Surrogate-model predictions

{"formula": "monoclinic gallium(III) oxide", "case": "C–O defect pair (Cᵢ–Oᵢ)", "xc": "ML-predicted HSE06", "pair binding energy (isolated defects minus complex) for (Cᵢ-Oᵢ)× formed from Cᵢ× + Oᵢ× [eV]": 2.39}
{"formula": "monoclinic hafnia", "sg": "P2₁/c", "case": "As–Ta defect pair (As_O–Ta_Hf)", "xc": "ML-HSE06", "pair binding energy (isolated defects minus complex) for (As_O-Ta_Hf)•••••••• formed from As_O••••••• + Ta_Hf• [eV]": -1.34}
{"formula": "beta-silicon nitride", "case": "Mg–Zr defect pair (Mg_Si–Zr_Si)", "xc": "surrogate HSE06", "pair binding energy (isolated defects minus complex) for EF at the CBM [eV]": -1.87}
{"formula": "α-aluminum oxide", "case": "F–O defect pair (F_O–O_Al)", "xc": "ML-HSE06", "pair binding energy (isolated defects minus complex) for (F_O-O_Al)′′ formed from F_O• + O_Al′′′ [eV]": 2.77}
{"formula": "zinc-blende SiGe", "case": "Cu–P defect pair (Cu_Si–P_Ge), chemically ordered alloy", "xc": "ML-HSE06", "pair binding energy (isolated defects minus complex) for neutral defects [eV]": 1.8}
{"formula": "CuAu-type InGaAs₂", "case": "Cu–Sc defect pair (Cu_In–Sc_Ga), chemically ordered alloy", "xc": "estimated HSE06", "pair binding energy (isolated defects minus complex) for (Cu_In-Sc_Ga)′ formed from Cu_In′ + Sc_Ga× [eV]": 0.12}
{"formula": "3C-SiC", "sg": "F-43m", "case": "P on Si's site next to S on C's site", "xc": "ML-HSE06", "pair binding energy (isolated defects minus complex) for (P_Si-S_C)•• formed from P_Si• + S_C•• + e⁻ [eV]": -0.81}
{"formula": "2H-aluminum nitride", "case": "O–Zr defect pair (O_N–Zr_Al)", "xc": "ML-HSE06", "pair binding energy (isolated defects minus complex) for EF at the VBM [eV]": -0.6}
{"formula": "bixbyite In2O3", "sg": "Ia-3", "case": "Ge on In's site next to interstitial Be", "xc": "ML-HSE06", "pair binding energy (isolated defects minus complex) for (Ge_In-Beᵢ)••• formed from Ge_In• + Beᵢ•• [eV]": -0.37}
{"formula": "monoclinic zirconium dioxide", "sg": "P2₁/c", "case": "C–Li defect pair (C_O–Li_Zr)", "xc": "ML-HSE06", "pair binding energy (isolated defects minus complex) for EF at midgap [eV]": 4.47}
{"formula": "A-type lanthana", "case": "Zr–Na defect pair (Zr_La–Naᵢ)", "xc": "ML-HSE06", "pair binding energy (isolated defects minus complex) for neutral defects [eV]": 0.82}
{"formula": "zinc-blende gallium(III) arsenide", "sg": "F-43m", "case": "vacancy–F defect pair (Vac_As–Fᵢ)", "xc": "estimated HSE06", "pair binding energy (isolated defects minus complex) for (Vac_As-Fᵢ)× formed from Vac_As• + Fᵢ′ [eV]": 1.62}
{"formula": "C", "sg": "Fd-3m", "case": "Si on C's site next to Sn on C's site", "xc": "estimated HSE06", "pair binding energy (isolated defects minus complex) for (Si_C-Sn_C)× formed from Si_C× + Sn_C× [eV]": -3.18}
{"formula": "low quartz (silicon dioxide)", "case": "B–Ga defect pair (B_Si–Ga_O)", "xc": "ML-estimated HSE06", "pair binding energy (isolated defects minus complex) for (B_Si-Ga_O)•• formed from B_Si× + Ga_O•• [eV]": 5.07}
{"formula": "wurtzite ZnO", "sg": "P63mc", "case": "Cl on O's site next to Mn on Zn's site", "xc": "ML-HSE06", "pair binding energy (isolated defects minus complex) for (Cl_O-Mn_Zn)• formed from Cl_O• + Mn_Zn× [eV]": 0.15}
{"formula": "cubic gallium antimonide", "case": "Lu–Mg defect pair (Lu_Ga–Mg_Ga)", "xc": "estimated HSE06", "pair binding energy (isolated defects minus complex) for EF at midgap [eV]": 0}
{"formula": "zircon-type hafnium orthosilicate", "case": "As–Cd defect pair (As_Si–Cd_Hf)", "xc": "ML-estimated HSE06", "pair binding energy (isolated defects minus complex) for (As_Si-Cd_Hf)× formed from As_Si• + Cd_Hf′ [eV]": 0.55}
{"formula": "monoclinic HZO", "sg": "Pc", "case": "Al–Re defect pair (Al_Hf–Re_Zr), chemically ordered alloy", "xc": "ML-estimated HSE06", "pair binding energy (isolated defects minus complex) for neutral defects [eV]": 2.9}
{"formula": "diamond cubic silicon", "case": "As–Li defect pair (As_Si–Liᵢ)", "xc": "ML-predicted HSE06", "pair binding energy (isolated defects minus complex) for neutral defects [eV]": 0.04}
{"formula": "romarchite (stannous oxide)", "case": "Sc–H defect pair (Sc_Sn–Hᵢ)", "xc": "ML-predicted HSE06", "pair binding energy (isolated defects minus complex) for (Sc_Sn-Hᵢ)× formed from Sc_Sn′ + Hᵢ• [eV]": 0.59}
{"formula": "cubic scandia", "sg": "Ia-3", "case": "Be–Ge defect pair (Be_Sc–Ge_Sc)", "xc": "ML-HSE06", "pair binding energy (isolated defects minus complex) for (Be_Sc-Ge_Sc)′′ formed from Be_Sc′ + Ge_Sc′ [eV]": 0.21}
{"formula": "ZB indium(III) phosphide", "case": "Al–S defect pair (Al_In–S_P)", "xc": "estimated HSE06", "pair binding energy (isolated defects minus complex) for EF at midgap [eV]": -0.06}